## Ni(001) on V-ended VB2(0001) (aluminium diboride structure)
ML-r2SCAN+rVV10 results
remark: this method failed a lab check
work of separation: 5.7 J/m²